Working with CuO₈P₂Si? Remember its ML-estimated linear coefficient of thermal expansion is 9.8 10⁻⁶/K. Working with NaCu4P3O12? Remember its ML-estimated linear coefficient of thermal expansion is 10.2 10⁻⁶/K.